ML estimates for real and hypothetical materials (not simulated directly).

Crystal, Symmetry, Method, Vibrational free energy (50 K) [meV/atom]
Ba₂LiLaSe₄S₂, P2₁/c, ML-r2SCAN+rVV10, 26.1
V₂CdPbS₂O₁₃, C2/c, ML-r²SCAN, 82.9
Ti₄Si₃N, R3̄m, ML-r²SCAN, 56.7
CaY₂HfSe₆, Imma, ML-r2SCAN+rVV10, 25.4
KBOF3, P1, ML-r2SCAN+rVV10, 77.9
CsCr₅S₈, C2/m, ML-r²SCAN, 43.8
SrPd₂AsN, Cmcm, ML-r²SCAN, 34.4
ScAl7P8, P-4m2, ML-r²SCAN, 54.2
SrMn₂Cd₂SnS₈, Fmm2, ML-r²SCAN, 33.9
MnCaO3, R3c, ML-r2SCAN+U, 68.6
FrC₄SO₅F₁₃, P1̄, ML-r²SCAN, 92.7
CsMgBr3, P63/mmc, ML-r2SCAN+rVV10, 18.9
Ca₅SrO₆, C2/m, ML-r²SCAN, 52.2
EuMg₂Bi₂, P3̄m1, ML-r2SCAN+rVV10, 22.2
trinickel tellurate, R3, ML-r2SCAN+U, 70.0
DyAlO3, P-1, ML-r²SCAN, 74.4
Na₈Y₇ScNi₈W₈O₄₈, Pca2₁, ML-r2SCAN+U, 65.2
Co2Cd17, R-3m, ML-r²SCAN, 16.3
BaSrDySbO6, F-43m, ML-r²SCAN, 54.8
ZnCu₃F₈, P3, ML-r2SCAN+U, 48.3
SrSi2PCN, I4/mmm, ML-r²SCAN, 76.2
Mg6MnV2O9, Fmmm, ML-r2SCAN+U, 68.9
rubidium strontium fluoride, Pnma, ML-r²SCAN, 29.9
LaZnSbS, R3̄m, ML-r2SCAN+rVV10, 24.8
CaPrAl3O7, Cmm2, ML-r²SCAN, 78.1
KLaPdO₃, C2/m, ML-r²SCAN, 47.5
SrCoO(BO3), Pnma, ML-r2SCAN+U, 90.3
YScO3, R3c, ML-r²SCAN, 62.9
ferripyrophyllite (FeSi₂O₅(OH)), P1̄, ML-r²SCAN, 115.6
CsKZnSn, P2₁/m, ML-r²SCAN, 13.1
H₄CoO₆, R3̄c, ML-r2SCAN+U, 165.9
Tl3AsS3, R3m, ML-r2SCAN+rVV10, 20.5